Estimated by a model fitted to DFT

- film of Ag(110) [Fm-3m] on Cu2ZnGeTe4(001) [I-4]: ML-estimated r2SCAN+rVV10 (remark: this method failed a lab check: work of separation) interfacial work of separation 1.37 J m⁻²